# Output of a DFT surrogate for materials that may not exist

ML-r2SCAN gives the (10-1) surface plane of K5Na3Ag3F20 (C2) (from the bulk band edges) a VBM depth below vacuum of 7.44 eV. ML-r2SCAN+rVV10 gives the (010) surface plane of SrOH·4H2O (P2_1/c) (from the bulk band edges) a VBM depth below vacuum of 5.75 eV. ML-r2SCAN+U predicts that the (211) surface plane of VF2 (P4_2/mnm) (from the bulk band edges) has a VBM depth below vacuum of 4.50 eV. ML-HSE06 gives the (100) surface plane of TlSiPS4 (Pna2_1) (from the bulk band edges) a VBM depth below vacuum of 6.25 eV. ML-r2SCAN+U predicts that the (013) surface of GdScO3 (Imma) (from the bulk band edges) has a VBM depth below vacuum of 6.14 eV. ML-r2SCAN predicts that the (112) surface plane of NiCr2O4 (C2/m) (from the bulk band edges) has a VBM depth below vacuum of 5.70 eV. ML-r2SCAN predicts that the (103) surface plane of RhVO4 (I4_1/amd) (from the bulk band edges) has a VBM depth below vacuum of 6.84 eV. ML-r2SCAN gives the (010) surface plane of K2FeTiO4 (Pca2_1) (from the bulk band edges) a VBM depth below vacuum of 2.57 eV. ML-HSE06 predicts that the (001) surface of LaFeO3 (Pnma) (from the bulk band edges) has a VBM depth below vacuum of 6.26 eV. ML-r2SCAN+U gives the (010) surface plane of layered perovskite NaYTiO4 (Pbcm) (from the bulk band edges) a VBM depth below vacuum of 5.83 eV. ML-r2SCAN gives the (100) surface plane of TiNb2O7 (Pa-3) (from the bulk band edges) a VBM depth below vacuum of 8.94 eV. ML-HSE06 predicts that the (101) surface plane of Fe2GeO5 (Pnma) (from the bulk band edges) has a VBM depth below vacuum of 8.05 eV. ML-r2SCAN+rVV10 predicts that the (100) surface plane of Pb9O4I10 (P4/n) (from the bulk band edges) has a VBM depth below vacuum of 6.21 eV. ML-HSE06 gives the (01-2) surface of Hf15ReO32 (P1) (from the bulk band edges) a VBM depth below vacuum of 6.36 eV. ML-r2SCAN+rVV10 predicts that the (001) surface plane of Cs2CO3 (C2/m) (from the bulk band edges) has a VBM depth below vacuum of 3.50 eV. ML-HSE06 gives the (013) surface of Rb2ZnCl4 (Pnma) (from the bulk band edges) a VBM depth below vacuum of 7.77 eV. ML-HSE06 gives the (20-1) surface plane of Sb3AsS6 (P2_1/m) (from the bulk band edges) a VBM depth below vacuum of 5.57 eV. ML-r2SCAN gives the (101) surface plane of CaLa2FeS5 (I4/mcm) (from the bulk band edges) a VBM depth below vacuum of 4.81 eV. ML-r2SCAN+rVV10 gives the (10-2) surface plane of Bi3AsS6 (P2_1/m) (from the bulk band edges) a VBM depth below vacuum of 5.56 eV. ML-HSE06 predicts that the (10-10) surface of Sr3Cr2MoO9 (P63/mmc) (from the bulk band edges) has a VBM depth below vacuum of 5.44 eV. ML-HSE06 gives the (114) surface plane of Zn4S3O (P-4m2) (from the bulk band edges) a VBM depth below vacuum of 6.71 eV. ML-r2SCAN predicts that the (11-1) surface plane of DySbO4 (P2/c) (from the bulk band edges) (remark: 4f levels left out) has a VBM depth below vacuum of 7.58 eV. ML-HSE06 predicts that the (12-32) surface plane of Cs2Eu(CO3)2 (R-3m) (from the bulk band edges) has a VBM depth below vacuum of 3.07 eV. ML-r2SCAN gives the (112) surface plane of Ba4Sn3O10 (I4/mmm) (from the bulk band edges) a VBM depth below vacuum of 4.85 eV. ML-r2SCAN predicts that the (010) surface plane of CuGa2VN4 (Pc) (from the bulk band edges) has a VBM depth below vacuum of 4.85 eV. ML-r2SCAN gives the (010) surface of SiGeN2 (Pna21) (from the bulk band edges) a VBM depth below vacuum of 5.48 eV. ML-r2SCAN predicts that the (101) surface plane of Be4Al7BO16 (P1) (from the bulk band edges) has a VBM depth below vacuum of 7.65 eV. ML-r2SCAN+U gives the (100) surface plane of SrCoB4WO11 (Cmcm) (from the bulk band edges) a VBM depth below vacuum of 7.21 eV. ML-HSE06 predicts that the (010) surface plane of Sr2LuTaO6 (P2_1/c) (from the bulk band edges) has a VBM depth below vacuum of 7.32 eV. ML-HSE06 gives the (001) surface plane of C16H16Ag2F6N2O6S4 (P-1) (from the bulk band edges) a VBM depth below vacuum of 6.10 eV. ML-r2SCAN+rVV10 predicts that the (01-18) surface plane of CsBiSeS (R3m) (from the bulk band edges) has a VBM depth below vacuum of 4.41 eV. ML-r2SCAN predicts that the (01-12) surface plane of Co10S9O6 (R-3c) (from the bulk band edges) has a VBM depth below vacuum of 5.69 eV.